Output of a DFT surrogate

We ran ML-r2SCAN+rVV10 and r2SCAN on BaTiS4 in C2/c and found that its electron Frohlich coupling is 2.70.

We ran ML-HSE06+SOC on the GaAs–In0.125Al0.625Ga0.25As0.4375Sb0.5625 heterointerface grown on GaAs(001) and found that its predicted first layer's gap is 1.28 eV.

When Pd5GaP in P4/mmm is calculated with ML-r2SCAN, the plasmonic quality −ε1/ε2 at 633 nm is 0.19.

When SrYGa in Pmmm is calculated with ML-r2SCAN, the reflectance (dip in reflectance) is 43.7 %.

When ZrSc6Ta6Zn3N7 in P4/mmm is calculated with ML-r2SCAN, the interband ε2 (0.5 eV) is 41.8.

When Ac9Ga3IrI3O18 in P4/mmm is calculated with ML-r2SCAN, the largest spin moment within a sphere is 0.65 μB.

When InBi2 in I4/mcm is calculated with ML-r2SCAN, the permittivity at 633 nm (ε2) is 29.5.

When MgAu4Zn2Ga in R-3m is calculated with ML-r2SCAN, the Debye temperature is 152 K.